Compound & Space group & Theory & Enthalpy of formation [eV/atom] \\
\hline
Rh$_2$Ga$_3$As$_4$ & P-4m2, #115 & ML-r2SCAN+rVV10 & -0.4 \\